Values estimated by a neural network for known or invented materials (not simulated directly)

When the NbEuTe4 homobilayer is calculated with ML-r2SCAN+rVV10 (remark: this method failed a lab check), the separation energy per unit area is 0.359 J/m2. We ran ML-HSE06+SOC on the junction between cadmium sulfide and HgMgS (Hg fraction 0.25) (substrate: GaAs(001)) (remark: this method failed a lab check) and found that its hole barrier from CdS into Hg0.25Mg0.75S is 0.36 eV. We ran ML-r2SCAN with HSE06 band edges on the point defect V_{I} in RbTiIO6 (#156) (at the allowed chemical potentials that minimize its formation energy) (remark: further charges may be stable) and found that its defect formation energy at mid-gap is 6.37 eV. When Li4Mn3O8 (#11) is calculated with ML-r2SCAN+U, the average electron effective mass is 3.1 m_0. We ran ML-r2SCAN on Pb3Ga3Si2NbO14 (#150) and found that its average electron effective mass is 1.51 m_0. We ran ML-r2SCAN with HSE06's shift on amorphous aluminum phosphorus oxynitride (P/(Al+P) = 0.11, N/(N+O) = 0.3) (remark: a learned potential made the glass; this method failed a lab check) and found that its predicted Eg (Tauc) is 4.89 eV. We ran ML-r2SCAN+rVV10 on amorphous Sc0.77Si0.19In0.04O1.59 (remark: a learned potential made the glass) and found that its volumetric mass density is 3.69 g/cm3. When CaW3O8 (#2) is calculated with ML-r2SCAN, the predicted electronic band gap is 0.00 eV. We ran ML-r2SCAN on AgAl31O48 (R3) (remark: without LO-TO splitting) and found that its highest Γ-point phonon frequency is 833 1/cm. We ran ML-r2SCAN on Hf4Mg2Tc3N5 (Pmma) and found that its predicted electronic band gap is 0.00 eV. We ran an ML model of a dielectric-dependent hybrid+SOC on the junction between Ba0.5Sr0.5Hf0.25Ti0.75O3 and silver tantalate (substrate: YLuO3(001)) (remark: this method failed a lab check) and found that its electron barrier from Ba0.5Sr0.5Hf0.25Ti0.75O3 into AgTaO3 is 0.16 eV. When Sr3Mn2V4Fe2O18 (#5) is calculated with ML-PBEsol+U, the static dielectric constant ε0 is 15.1. We ran ML-r2SCAN+rVV10 with HSE06 band edges on I-4 ZnIn2Se4(100) on Pnma GdAlO3(001) (remark: 4f levels left out) and found that its hole barrier from ZnIn2Se4 into GdAlO3 is 1.58 eV. When the F-terminated diamond(111)/PdSn3 interface is calculated with ML-r2SCAN with HSE06 band edges (remark: this method failed a lab check), the electron injection barrier is 0.88 eV. When the (101) surface of Pt2AgSn2 (I41/amd) is calculated with ML-r2SCAN, the E_surf is 0.85 J/m2. We ran ML-r2SCAN with hybrid band edges on the a-Ti0.8Be0.2O1.8/4H-SiC insulator-semiconductor interface (remark: a learned potential made the glass; this method failed a lab check) and found that its electron barrier height is -0.36 eV.